Surrogate-model predictions for materials that may not exist

Q: What does ML-DFT (r2SCAN) give for Ga7S10 [R32]?
A: The maximum longitudinal piezoelectric strain coefficient is 1.2 pC/N.

Q: What does ML-DFT (r2SCAN) give for PtSeSn [Pca2_1]?
A: The maximum longitudinal piezoelectric strain coefficient is 1.8 pC/N.

Task: estimate the ML-DFT (r2SCAN) result for SnGe2Si [I-42d].
Answer: maximum longitudinal piezoelectric strain coefficient 0.3 pC/N

Q: What does ML-DFT (r2SCAN) give for As30Be14Mg5Si8Sn7 [C222_1]?
A: The maximum longitudinal piezoelectric strain coefficient is 1.1 pC/N.

Q: What does ML-r2SCAN and HSE06 give for CaGd11La5Nb6O40 [C2]?
A: The maximum longitudinal piezoelectric strain coefficient is 1.9 pC/N.

Task: estimate the ML-r2SCAN+rVV10 and PBEsol+U result for AgInMgS3 [Cm].
Answer: maximum longitudinal piezoelectric strain coefficient 8.8 pC/N

Task: estimate the ML-DFT (r2SCAN) result for O6WY2 [P2_12_12_1].
Answer: maximum longitudinal piezoelectric strain coefficient 2.9 pC/N

Task: estimate the ML-DFT (r2SCAN) result for CuGaSe3Zn [Cm].
Answer: maximum longitudinal piezoelectric strain coefficient 1.2 pC/N

Q: What does ML-r2SCAN+rVV10 and r2SCAN give for AcPaPb2S6 [R3]?
A: The maximum longitudinal piezoelectric strain coefficient is 27.1 pC/N.

Task: estimate the ML-r2SCAN+rVV10 and r2SCAN result for BeS4Zn3 [I-42m].
Answer: maximum longitudinal piezoelectric strain coefficient 0.6 pC/N

Task: estimate the ML-DFT (r2SCAN) result for LiCdAlP2 [P-4m2].
Answer: maximum longitudinal piezoelectric strain coefficient 1.3 pC/N

Q: What does ML-DFT (r2SCAN) give for Ba2BeO3 [Imm2]?
A: The maximum longitudinal piezoelectric strain coefficient is 13.3 pC/N.

Task: estimate the ML-r2SCAN+rVV10 and r2SCAN result for Ag2AlGaS4 [I-4].
Answer: maximum longitudinal piezoelectric strain coefficient 6.6 pC/N

Q: What does ML-DFT (r2SCAN) give for BNbO4 [P3_121]?
A: The maximum longitudinal piezoelectric strain coefficient is 6.0 pC/N.

Task: estimate the ML-DFT (r2SCAN) result for Li8N2Se [C2].
Answer: maximum longitudinal piezoelectric strain coefficient 7.4 pC/N

Task: estimate the ML-r2SCAN+U and HSE06 result for FeCr3O8 [Cm].
Answer: maximum longitudinal piezoelectric strain coefficient 4.3 pC/N

Q: What does ML-r2SCAN+rVV10 and r2SCAN give for As2PSr3 [P-62m]?
A: The maximum longitudinal piezoelectric strain coefficient is 1.1 pC/N.

Q: What does ML-DFT (r2SCAN) give for H4KN2O2P [P4_32_12]?
A: The maximum longitudinal piezoelectric strain coefficient is 0.3 pC/N.

Q: What does ML-DFT (r2SCAN) give for BiO6TiV [P1]?
A: The maximum longitudinal piezoelectric strain coefficient is 10.9 pC/N.

Task: estimate the ML-DFT (r2SCAN) result for Bi4Co2Cu2Hf3 [P-4m2].
Answer: maximum longitudinal piezoelectric strain coefficient 3.4 pC/N

Q: What does ML-DFT (r2SCAN) give for As4HgSi2Sr [I-4]?
A: The maximum longitudinal piezoelectric strain coefficient is 19.3 pC/N.

Task: estimate the ML-r2SCAN+U and HSE06 result for Ag2NiS4Zr [P-42m].
Answer: maximum longitudinal piezoelectric strain coefficient 4.9 pC/N

Q: What does ML-r2SCAN+rVV10 and r2SCAN give for AsAuSe [Pca2_1]?
A: The maximum longitudinal piezoelectric strain coefficient is 3.4 pC/N.

Task: estimate the ML-DFT (r2SCAN) result for Ba3InSb4Sc [Pmn2_1].
Answer: maximum longitudinal piezoelectric strain coefficient 8.0 pC/N

Task: estimate the ML-DFT (r2SCAN) result for O5SiSnSr [P1].
Answer: maximum longitudinal piezoelectric strain coefficient 5.6 pC/N

Q: What does ML-DFT (r2SCAN) give for K2InGaSn4 [Cc]?
A: The maximum longitudinal piezoelectric strain coefficient is 4.3 pC/N.

Q: What does ML-r2SCAN+rVV10 and r2SCAN give for Ce2CoSe4 [Pc]?
A: The maximum longitudinal piezoelectric strain coefficient is 9.7 pC/N.

Q: What does ML-DFT (r2SCAN) give for B4Bi3LaO12 [R32]?
A: The maximum longitudinal piezoelectric strain coefficient is 18.6 pC/N.

Task: estimate the ML-r2SCAN+U and HSE06 result for F16Mg4NiZn3 [P1].
Answer: maximum longitudinal piezoelectric strain coefficient 1.0 pC/N

Task: estimate the ML-r2SCAN+U and HSE06 result for AlMoO6V [P4_2nm].
Answer: maximum longitudinal piezoelectric strain coefficient 2.4 pC/N

Q: What does ML-DFT (r2SCAN) give for AgAlGeSe4 [I-4]?
A: The maximum longitudinal piezoelectric strain coefficient is 3.2 pC/N.

Q: What does ML-r2SCAN+rVV10 and r2SCAN give for Ge4O11SnSr [Fdd2]?
A: The maximum longitudinal piezoelectric strain coefficient is 6.5 pC/N.